Estimated by a model fitted to DFT

Within estimated r2SCAN, Fe substituting Hf and migrating via a Hf vacancy, q = -5 in HfO2 [Pca21] (polar orthorhombic) is found to have an activation energy for migration of 2.41 eV.
The F interstitial paired with interstitial O at nearest-neighbour distance in monoclinic ZrO2 [P21/c] was studied in estimated HSE06, where its stabilization energy of the pair in F_i(0) + O_i(+1) → F_i–O_i(+1) equals 1.04 eV.
Within ML-estimated HSE06, Pd on C's site next to interstitial Si in 3C-SiC is found to have a binding energy (positive if they attract) (between neutral defects) of 3.65 eV.
P substituting for Hf paired with one In atom in place of a host Hf atom at nearest-neighbour distance in HfZrO4 [Pc] (an ordered alloy) was studied in ML-estimated HSE06 (remark: shallow levels aren't counted), where its (+2/+1) level measured from the valence band maximum equals 0.5 eV.
A nearest-neighbor pair of Ti on the Ga site and Ag replacing a Ga atom in β-Ga2O3 [C2/m] was studied in surrogate HSE06, where its binding energy (positive if they attract) (between neutral defects) equals 2.69 eV.